Crystal; Space group; System; Method; Remark; Transition level ε(0/-1) measured from the VBM [eV]
AgBa2Sb; Fm-3m, cubic; strontium replacing antimony; ML-HSE; further charges may be stable; 0.2
CuP2Se; Pbca, orthorhombic; arsenic replacing selenium; ML-r²SCAN+rVV10 with HSE06 band edges; further charges may be stable; 0.6